Estimated by a model fitted to DFT

1. ZnSe (#216), diffusion of interstitial Nb, zinc-blende, charge state +2: ML-estimated DFT-r2SCAN migration barrier 1.4 eV